# ML estimates (not simulated directly)

| formula | space group | method | remark | result |
|---|---|---|---|---|
| OCuAl | Imma | ML-r²SCAN | - | bulk modulus 132 GPa |
| InP1−xSbx (x = 0.4375)/In0.3125Al0.6875As0.5Sb0.5 interface, strained to InP0.5625Sb0.4375 (110) | - | ML-HSE06 with spin–orbit coupling | this method failed a lab check | electron barrier from the first layer into the second 0.52 eV |
| KAc2TaO6 | C2/m | ML-HSE06 | - | electronic permittivity 3.58 |
| Cs4Be2CdH10 | P-1 | ML-r²SCAN | - | electron effective mass 1.00 m_e |